amorphous Ge0.36Ta0.33Ti0.19Zr0.12O2.165; ML-r2SCAN with HSE06's shift (remark: a learned potential made the glass; this method failed a lab check); estimated Tauc bandgap E_g: 4.60 eV
amorphous Zr0.65Te0.13S0.22; ML-r2SCAN with HSE06's shift (remark: a learned potential made the glass; this method failed a lab check); estimated Tauc bandgap E_g: 2.73 eV
amorphous Hf70Si30 oxynitride with 28% N; ML-r2SCAN with HSE06's shift (remark: a learned potential made the glass; this method failed a lab check); estimated Tauc bandgap E_g: 4.05 eV
amorphous Ti0.6Nb0.21Te0.14Ta0.05O2.13; ML-r2SCAN with HSE06's shift (remark: a learned potential made the glass; this method failed a lab check); estimated Tauc bandgap E_g: 3.87 eV
amorphous Sb0.28Te0.57Se0.15; ML-r2SCAN with HSE06's shift (remark: a learned potential made the glass; this method failed a lab check); estimated Tauc bandgap E_g: 0.63 eV
amorphous Ga7Te84S9; ML-r2SCAN with HSE06's shift (remark: a learned potential made the glass; this method failed a lab check); estimated Tauc bandgap E_g: 0.53 eV
amorphous Al0.58Si0.22B0.13P0.07O1.68; ML-r2SCAN with HSE06's shift (remark: a learned potential made the glass; this method failed a lab check); estimated Tauc bandgap E_g: 6.40 eV
amorphous Ti75Mg15Y10 oxide; ML-r2SCAN with HSE06's shift (remark: a learned potential made the glass; this method failed a lab check); estimated Tauc bandgap E_g: 4.16 eV
amorphous Ta0.59Nb0.35Ga0.06O2.44; ML-r2SCAN with HSE06's shift (remark: a learned potential made the glass; this method failed a lab check); estimated Tauc bandgap E_g: 4.38 eV
amorphous Ti58Sc42 oxide; ML-r2SCAN with HSE06's shift (remark: a learned potential made the glass; this method failed a lab check); estimated Tauc bandgap E_g: 4.23 eV
amorphous HfSrAlOxNy (Hf:Sr:Al = 45:37:18, O:N = 93:7); ML-r2SCAN with HSE06's shift (remark: a learned potential made the glass; this method failed a lab check); estimated Tauc bandgap E_g: 4.61 eV
amorphous Sn0.3Al0.3In0.25Si0.15O1.725; ML-r2SCAN with HSE06's shift (remark: a learned potential made the glass; this method failed a lab check); estimated Tauc bandgap E_g: 3.17 eV
amorphous Sc0.84P0.08Zr0.08O1.62; ML-r2SCAN with HSE06's shift (remark: a learned potential made the glass; this method failed a lab check); estimated Tauc bandgap E_g: 5.40 eV
amorphous Al0.54Si0.28Y0.12B0.06O1.64; ML-r2SCAN with HSE06's shift (remark: a learned potential made the glass; this method failed a lab check); estimated Tauc bandgap E_g: 6.29 eV
amorphous Hf73Al27 oxynitride with 47% N; ML-r2SCAN with HSE06's shift (remark: a learned potential made the glass; this method failed a lab check); estimated Tauc bandgap E_g: 3.47 eV
amorphous W53Mg47 oxide; ML-r2SCAN with HSE06's shift (remark: a learned potential made the glass; this method failed a lab check); estimated Tauc bandgap E_g: 4.42 eV